Approximate values from a learned model for possibly hypothetical materials:

ML-r2SCAN+rVV10 run on Se0.55Ge0.29S0.16 glass (remark: a learned potential made the glass) finished: formation energy = -0.20 eV atom⁻¹
ML-r2SCAN+rVV10 run on Te0.52S0.27Ta0.21 glass (remark: a learned potential made the glass) finished: formation energy = -0.38 eV atom⁻¹
ML-r2SCAN+rVV10 run on Al0.59P0.25La0.09Ca0.07O1.72 glass (remark: a learned potential made the glass) finished: formation energy = -3.11 eV atom⁻¹
ML-r2SCAN+rVV10 run on Zn0.35Ga0.27Sn0.27In0.11O1.46 glass (remark: a learned potential made the glass) finished: formation energy = -1.77 eV atom⁻¹